Sr₂Si₂As₃Sb in C2, monoclinic, Si monovacancy (VSi) / ML-r2SCAN with HSE06 band edges (remark: further charges may be stable) / transition level above valence band (+1/0) 0.25 eV